Estimates from a network trained on simulations for real and hypothetical materials (not simulated directly)

* La$_{3}$InGa (space group Fmmm), Ga_In–In_Ga double antisite, charge: 0: ML-r²SCAN energy to exchange two nearby atoms -0.04 eV
* amorphous In$_{0.59}$Ga$_{0.3}$Zn$_{0.11}$O$_{1.45}$: ML-r²SCAN (remark: a learned potential made the glass) static dielectric constant 14.7
* Sr2Y3Te6 (space group C2/m): ML-r²SCAN+rVV10 estimated band gap 0.00 eV
* Hg$_{2}$Mn$_{3}$TeSe$_{4}$ (space group Imm2): ML-r²SCAN+rVV10 shear modulus 12.0 GPa
* AgNTe$_{2}$ (space group Cmmm): ML-r²SCAN estimated band gap 0.00 eV
* Ag$_{2}$MgGeS$_{4}$ (space group I$\bar{4}$), Zn at the Ge position: ML-HSE (remark: further charges may be stable) transition level above valence band (0/-1) 0.60 eV
* Ag3AlO3 (space group R-3c), interstitial O: ML-HSE (remark: further charges may be stable) transition level above valence band (+1/0) 0.45 eV
* cubic NiAl(111) covered by cubic Rb$_{2}$Te(111), lattice match 3: ML-r²SCAN+rVV10 (remark: this method failed a lab check) work of separation 0.82 J/m²